Estimates for ideal, clean interfaces

* hexagonal Nb3S4(10-10) on tetragonal yttrium tetraboride (001): surrogate r²SCAN+rVV10 interfacial work of separation 2.2 J m-2
* orthorhombic CaTi2O4(001) on monoclinic gadolinium niobate (110): surrogate r²SCAN+rVV10 (remark: this method failed a lab check: work of separation) interfacial work of separation 1.7 J m-2
* monoclinic Gd3BiO3(20-1) on tetragonal Rb2HgO2(001): surrogate r²SCAN+rVV10 interfacial work of separation 1 J m-2
* cubic ruthenium ditelluride (110) on tetragonal silver indium sulfide (101): surrogate r²SCAN+rVV10 interfacial work of separation 0.8 J m-2
* Pm-3m KMgH3(100) on P4/nmm LaCuOS(001): surrogate r²SCAN+rVV10 interfacial work of separation 1 J m-2
* rhombohedral chromium germanium telluride (0001) on cubic ceria(111): surrogate r²SCAN+rVV10 interfacial work of separation 0.4 J m-2
* cubic gadolinium antimonide (100) on tetragonal Ti5Te4(110): surrogate r²SCAN+rVV10 interfacial work of separation 1 J m-2
* MgB-terminated magnesium diboride (10−14)/hafnium(0001) interface: surrogate r²SCAN+rVV10 (remark: this method has passed no lab check, and failed one on pairs that react) interfacial work of separation 3.7 J m-2
* cubic platinum(111) on rhombohedral sodium azide (11-20): surrogate r²SCAN+rVV10 (remark: this method failed a lab check: work of separation) interfacial work of separation 0.8 J m-2
* tetragonal chromium dioxide (100) on cubic YAg(111): surrogate r²SCAN+rVV10 interfacial work of separation 3.8 J m-2
* hexagonal Ti2AlC(0001) on cubic Th3Sb4(110): surrogate r²SCAN+rVV10 (remark: this method failed a lab check: work of separation) interfacial work of separation 2.6 J m-2
* tetragonal hafnium dihydride (101) on cubic lutetium monosulfide (100): surrogate r²SCAN+rVV10 interfacial work of separation 1.2 J m-2
* orthorhombic iridium monosilicide (101) on tetragonal Mn2Au(001): surrogate r²SCAN+rVV10 interfacial work of separation 3.6 J m-2
* Cmcm NiB(110) on P63/mmc AuSn(0001): surrogate r²SCAN+rVV10 interfacial work of separation 2.6 J m-2
* cubic dirhodium phosphide (100) on cubic ScPt3(110): surrogate r²SCAN+rVV10 interfacial work of separation 4.1 J m-2
* cubic indium phosphide (100) on cubic silver phosphate (100): surrogate r²SCAN+rVV10 interfacial work of separation 1.5 J m-2
* monoclinic strontium dialuminate (100) on rhombohedral sodium azide (01-12): surrogate r²SCAN+rVV10 interfacial work of separation 0.4 J m-2
* yttrium orthoaluminate (001)/zinc(0001) interface: surrogate r²SCAN+rVV10 (remark: this method failed a lab check: a work of adhesion's change between two substrates) interfacial work of separation 0.7 J m-2
* cubic cesium hexachlorostannate (110) on tetragonal zirconia(100): surrogate r²SCAN+rVV10 interfacial work of separation 0.4 J m-2
* cubic niobium(100) on cubic NdPt2(100): surrogate r²SCAN+rVV10 interfacial work of separation 3.9 J m-2
* tetragonal tellurium dioxide (110) on tetragonal barium tritelluride (100): surrogate r²SCAN+rVV10 interfacial work of separation 0.5 J m-2
* cubic nickel(111) on tetragonal Ba2Nb5O9(001): surrogate r²SCAN+rVV10 interfacial work of separation 1.9 J m-2
* hexagonal zirconium(10-11) on rhombohedral Bi4Se3(0001): surrogate r²SCAN+rVV10 interfacial work of separation 3 J m-2
* cubic MgAu(110) on cubic LaRh2(110): surrogate r²SCAN+rVV10 interfacial work of separation 2.5 J m-2
* Bi(0001) on TiSi2(111) (C54 structure): surrogate r²SCAN+rVV10 (remark: this method has passed no lab check, and failed one on pairs that react) interfacial work of separation 0.6 J m-2
* cubic aluminum(100) on orthorhombic BaCu2S2(100): surrogate r²SCAN+rVV10 (remark: this method failed a lab check: work of separation) interfacial work of separation 1.7 J m-2
* Fm-3m HfN(100) on Fm-3m Co2MnGa(110): surrogate r²SCAN+rVV10 interfacial work of separation 3.1 J m-2
* Ta-terminated tungsten carbide-type tantalum nitride (10−12)/lead(001) interface: surrogate r²SCAN+rVV10 (remark: this method has passed no lab check, and failed one on pairs that react) interfacial work of separation 2.3 J m-2
* cubic silver bromide (110) on cubic sodium bromide (110): surrogate r²SCAN+rVV10 interfacial work of separation 0.8 J m-2
* Fd-3m YNi2(110) on Pnnm FeP2(010): surrogate r²SCAN+rVV10 (remark: this method failed a lab check: work of separation) interfacial work of separation 3.5 J m-2
* tetragonal NbIr(101) on cubic ScRh3(111): surrogate r²SCAN+rVV10 interfacial work of separation 5 J m-2
* La(001) on IrO2(110) (rutile structure): surrogate r²SCAN+rVV10 (remark: this method has passed no lab check, and failed one on pairs that react) interfacial work of separation 5.2 J m-2